| crystal | theory | remark | mass density [g/cc] |
|---|---|---|---|
| non-crystalline Ca45Ti44Cu11 (at.%) | ML-DFT-r2SCAN | a learned potential made the glass | 2.75 |
| amorphous B70Ir30 oxide | ML-r2SCAN+rVV10 | a learned potential made the glass | 4.24 |